| formula | symmetry | method | resistivity times mean free path along best axis [×10⁻¹⁶ Ω m²] |
|---|---|---|---|
| Lu2Pt2InOs3 | Cm, #8 | ML-r²SCAN | 13.7 |
| Hf4Ti2Al6Fe3Co3Si6 | Cmcm, #63 | ML-r²SCAN | 25.2 |
| Cr4SiC2As | P-6m2, #187 | ML-r²SCAN | 16.9 |
| La3Y2NbN6 | P312, #149 | ML-r²SCAN | 20.3 |
| Al2Sr3La3 | Pmmm, #47 | ML-r²SCAN | 26.0 |
| Zr3Sc2BSe5 | Pm, #6 | ML-r²SCAN | 19.7 |
| W2CaB2 | P4/mbm | ML-r²SCAN | 12.9 |
| YGa2Zn | Pnma, #62 | ML-r²SCAN | 16.5 |
| Hf4MnCo3 | P4/mmm, #123 | ML-r²SCAN | 15.1 |
| MgCu7 | I4/mmm, #139 | ML-r²SCAN | 7.6 |
| Mg3Ge4PdPt4 | P-6m2, #187 | ML-r²SCAN | 12.8 |
| VRh2Sc6 | C2/m | ML-r²SCAN | 20.6 |
| Y2ScMg3Sn4 | P-4m2, #115 | ML-r²SCAN | 19.0 |
| YTe3 | Cmcm | ML-r2SCAN+rVV10 | 12.1 |
| PdCu4AgAu6 | Pmmm | ML-r²SCAN | 9.4 |
| In2Te | Fmmm | ML-r²SCAN | 20.8 |
| Ce6Cu2N | P21/c, #14 | ML-r²SCAN | 29.7 |
| In5As4P | I4/m, #87 | ML-r2SCAN+rVV10 | 15.0 |
| La3In2Ga | P-3m1 | ML-r²SCAN | 29.3 |
| Au2Rh5PbB2 | P4/mbm | ML-r²SCAN | 10.1 |
| Zn2Ag5Pd5Pt2 | Cmmm, #65 | ML-r²SCAN | 11.7 |
| Hf2VB6 | P6/mmm, #191 | ML-r²SCAN | 14.4 |
| W2RuC | R-3m | ML-r²SCAN | 6.69 |
| LaTiGa5 | Cmm2, #35 | ML-r²SCAN | 20.7 |
| Zn3GaAl3 | R-3 | ML-r²SCAN | 6.9 |
| Sr2ScRh4Au2 | P6/mmm, #191 | ML-r²SCAN | 15.1 |
| ZrFe2SnC | Cmcm, #63 | ML-r²SCAN | 33.8 |
| TiMo2Ge6 | P2/m, #10 | ML-r²SCAN | 32.2 |
| LaZr10Ge8 | Cc, #9 | ML-r²SCAN | 20.5 |
| Ba6Ca7 | R-3m | ML-r²SCAN | 78 |
| Cu3CoGa4 | R-3m, #166 | ML-r²SCAN | 11.4 |
| Pt3CO | C2/c, #15 | ML-r²SCAN | 12.2 |